{"formula": "GdAl3O6", "sg": "C2/c", "case": "Al and Gd on each other's sites, charge: 0", "xc": "ML-r2SCAN meta-GGA", "E_f (close antisite pair) [eV]": 3.3}